Estimates for ideal, clean interfaces

| compound | theory | remark | work of separation [J m-2] |
|---|---|---|---|
| CaFe2O4-type SrY2O4(100) on a monoclinic Zn2V2O7(110) substrate | ML-estimated r2SCAN+rVV10 | - | 0.93 |
| O-terminated delafossite-structured PtCoO2(01−11)/Sn(100) interface | ML-estimated r2SCAN+rVV10 | this method has passed no lab check, and failed one on pairs that react | 1.89 |
| I4/mcm TiSb2(101) on Pm-3m YPt3(110) | ML-estimated r2SCAN+rVV10 | - | 3.3 |
| CsCl-type TmTl(111) on an orthorhombic GeSe(100) substrate | ML-estimated r2SCAN+rVV10 | this method failed a lab check: work of separation | 1.68 |